Estimated by a model fitted to DFT

surrogate hybrid DFT (HSE06) predicts that the complex formed by a Cu-on-Si substitution and a S-on-O substitution in α-quartz silicon(IV) oxide [P3₂21] (remark: shallow levels aren't counted) has a double acceptor level (-2/-1) above E_v of 5.37 eV.
ML-estimated hybrid DFT (HSE06) predicts that the complex formed by a vacant O site and Co at an interstitial site in monoclinic hafnium(IV) oxide (remark: shallow levels aren't counted) has an acceptor ionization energy (-1/0) of 4.85 eV.
ML-predicted hybrid DFT (HSE06) predicts that the complex formed by a Re-on-B substitution and a Si-on-B substitution in cubic boron monoarsenide [F4̄3m] (remark: shallow levels aren't counted) has a triple donor level (+2/+3) above E_v of 0.11 eV.
estimated hybrid DFT (HSE06) predicts that the complex formed by a S-on-O substitution and a Zn-on-In substitution in c-diindium trioxide (remark: shallow levels aren't counted) has a transition level (+1/+3) above E_v of 1.42 eV.
estimated hybrid DFT (HSE06) gives the complex formed by a Cu-on-Ga substitution and vanadium at an interstitial site in zinc-blende gallium monoarsenide [F4̄3m] (remark: shallow levels aren't counted) an acceptor ionization energy (-1/0) of 0.91 eV.
estimated hybrid DFT (HSE06) predicts that the complex formed by a substitutional Pt dopant and a substitutional Re dopant in c-elemental silicon (remark: shallow levels aren't counted) has a donor level (0/+1) above E_v of 0.78 eV.
ML-predicted hybrid DFT (HSE06) gives Be on Al's site next to C on O's site in α-Al2O3 [R-3c] (remark: shallow levels aren't counted) a transition level (+3/+5) above E_v of 1.4 eV.
ML-predicted hybrid DFT (HSE06) predicts that the complex formed by a B-on-Si substitution and a Nb-on-Si substitution in beta-trisilicon tetranitride (remark: shallow levels aren't counted) has a donor level (0/+1) above E_v of 0.19 eV.